Compound	Symmetry	Functional	Remark	Predicted band-gap energy [eV]
monoclinic Bi<sub>2</sub>V<sub>2</sub>As<sub>3</sub>	C2/m, No. 12	ML-r²SCAN+rVV10	-	0.00
ErZrIr6	P4/mmm	ML-r²SCAN	4f levels left out	0.00
orthorhombic TiRu<sub>2</sub>P<sub>3</sub>	Pmn2<sub>1</sub>, No. 31	ML-r²SCAN+rVV10	-	0.00
hexagonal Mg<sub>3</sub>Sc<sub>3</sub>ZnIn<sub>2</sub>Cu<sub>2</sub>	P6<sub>3</sub>/mmc, No. 194	ML-r²SCAN	-	0.00
LaVO4	I41/a	ML-r²SCAN	-	3.49
tetragonal Zr<sub>2</sub>S	I4/mmm, No. 139	ML-r²SCAN	-	0.00
monoclinic YInZrS<sub>5</sub>	P2<sub>1</sub>/c, No. 14	ML-r²SCAN	-	1.53
BaCa4Lu4Mg2Te2	F-43m	ML-r²SCAN	-	0.00
triclinic Ba<sub>8</sub>Ti<sub>2</sub>P<sub>7</sub>N<sub>14</sub>	P1, No. 1	ML-r²SCAN+rVV10	-	0.22
Pd2PtZn5	I4/mmm	ML-r²SCAN	-	0.00
rhombohedral MgBr<sub>2</sub>	R-3m, No. 166	ML-r²SCAN+rVV10	-	5.07
monoclinic TcMo<sub>14</sub>RuSe<sub>32</sub>	C2/c, No. 15	ML-r²SCAN	-	0.15